Calculated results with some random noise added

formula  space group  case  functional  remark  (2+/+) charge transition level above the VBM [eV]
polar orthorhombic HfO2  Pca21, #29  magnesium–fluorine defect pair (Mg_Hf–F_O)  approximate hybrid DFT (HSE06)  the host may rearrange around F_O–Mg_Hf(+2); a lower state of F_O–Mg_Hf(+2) may be missing; the host may rearrange around F_O–Mg_Hf(+1)  0.38